ML estimates for materials that may not exist (not calculations).

[ML-r2SCAN meta-GGA] K3Fe2GaO6 (space group P21), (110) surface: ionization potential = 3.43 eV
[ML-r²SCAN+D4] Lu2 O4 Sr1 (011) surface (space group Cmcm): ionization potential = 5.11 eV
[ML-r2SCAN meta-GGA] O5 Ta1 V1 (001) surface (space group P4/nmm): ionization potential = 8.82 eV
[ML-r2SCAN meta-GGA] Al1 Au3 Hf2 O6 (100) surface (space group C2/m): ionization potential = 5.20 eV
[ML-r2SCAN meta-GGA] Na1 O3 Sb1 (110) surface (space group F-43m): ionization potential = 6.81 eV
[ML-r2SCAN meta-GGA] Ca2 Cr1 O4 (211) surface (space group Pna21): ionization potential = 3.69 eV
[ML-r²SCAN+rVV10] Ra2As2O6 (space group P21/c), (110) surface: ionization potential = 5.46 eV
[ML-r2SCAN meta-GGA] Ca3 Cu1 O8 Sn2 (201) surface (space group C2/c): ionization potential = 4.45 eV
[ML-r2SCAN meta-GGA] B2 Be1 O4 (116) surface (space group I-42d): ionization potential = 7.70 eV
[ML-r2SCAN meta-GGA] Be1 Te2 Zn1 (102) surface (space group I-42d): ionization potential = 5.52 eV
[ML-r²SCAN+rVV10] Cl1 O2 Sb1 Sr1 (010) surface (space group Cmcm): ionization potential = 6.05 eV
[ML-r2SCAN meta-GGA] Sc2Ti3O7S2 (space group Cmc21), (100) surface: ionization potential = 6.91 eV